Surrogate-model predictions

[ML-r2SCAN+rVV10] TcP3(100) (Pnma) on top of GaN(10-10) (P6_3mc): separation work = 2.44 J m⁻²
[ML-r2SCAN+rVV10] Pd2Si(0001) (P-62m) on top of Rb2PbCl6(111) (Fm-3m) (remark: this method failed a lab check: work of separation): separation work = 1.34 J m⁻²
[ML-r2SCAN+rVV10] Nb2Se3(10-1) (P2_1/m) on top of V(110) (Im-3m): separation work = 2.6 J m⁻²
[ML-r2SCAN+rVV10] Hf(0001) (P6_3/mmc) on top of TiSi2(010) (Fddd): separation work = 3.74 J m⁻²
[ML-r2SCAN+rVV10] YB2(10-10) (P6/mmm) on top of TlInS2(10-12) (P6_3/mmc) (remark: this method failed a lab check: work of separation): separation work = 2.14 J m⁻²
[ML-r2SCAN+rVV10] NiAl(110) on MgF2(101) (rutile structure) (remark: this method failed a lab check: a work of adhesion's change between two substrates): ideal work of separation (W_sep) = 0.52 J m⁻²
[ML-r2SCAN+rVV10] BaNiO3(10-10) (P6_3/mmc) on top of NiF2(110) (P4_2/mnm): separation work = 0.47 J m⁻²
[ML-r2SCAN+rVV10] ZrB2(11-20) (P6/mmm) on top of C(0001) (P6_3/mmc): separation work = 0.75 J m⁻²
[ML-r2SCAN+rVV10] Fd-3m YRh2(111) on I4/mcm W5Si3(101): separation work = 4.29 J m⁻²
[ML-r2SCAN+rVV10] ScSb(100) (Fm-3m) on top of V2AlC(0001) (P6_3/mmc): separation work = 2.97 J m⁻²
[ML-r2SCAN+rVV10] Cu2GeTe3(010) (Imm2) on top of B6As(10-11) (R-3m) (remark: this method failed a lab check: work of separation): separation work = 1.39 J m⁻²
[ML-r2SCAN+rVV10] Os(0001) (P6_3/mmc) on top of Ta2C(0001) (P-3m1): separation work = 6.29 J m⁻²
[ML-r2SCAN+rVV10] Co(100) (Fm-3m) on top of Rb2ZnCl4(001) (Pnma) (remark: this method failed a lab check: work of separation): separation work = 0.47 J m⁻²
[ML-r2SCAN+rVV10] Ru5Si3(010) (Pbam) on top of As2Te3(100) (C2/m) (remark: this method failed a lab check: work of separation): separation work = 1.56 J m⁻²
[ML-r2SCAN+rVV10] PtSi(100) (Pnma) on top of ZrGe(010) (Pnma): separation work = 2.73 J m⁻²
[ML-r2SCAN+rVV10] SrAg5(10-10) (P6/mmm) on top of Ca2PI(0001) (R-3m) (remark: this method failed a lab check: work of separation): separation work = 0.38 J m⁻²